Calculated results with some random noise added

Crystal	Symmetry	System	Functional	Remark	Result
baddeleyite-type HfO2	-	Nb-La pair (NbHf–LaHf)	approximate HSE	-	pairing energy for Fermi level at the conduction band minimum (positive if bound) -0.11 eV
4H-SiC	P6_3mc, #186	Si-Mg pair (SiC–MgSi)	approximate HSE	-	pairing energy for Fermi level in the middle of the gap (positive if bound) 0.14 eV
theta-Al2O3	C2/m, #12	vacancy-Hf pair (VO–HfAl)	approximate HSE	-	(0/+) donor level below the conduction band 2.13 eV
monoclinic ordered Hf0.5Zr0.5O2	Pc, #7	La atom occupying a Hf lattice site (LaHf), ordered alloy structure	approximate HSE	the host may rearrange around La_Hf(+1); the host may rearrange around La_Hf(+2)	(+/2+) double donor level below the conduction band 5.67 eV
hexagonal GaN	-	Mg-Al pair (MgGa–AlGa)	approximate HSE	-	pairing energy for Fermi level in the middle of the gap (positive if bound) -0.02 eV
2H-AlN	-	Sc-C pair (ScAl–CN)	approximate HSE	-	pairing energy for (C_N-Sc_Al)[−] from C_N[−] + Sc_Al[0] (positive if bound) 0.23 eV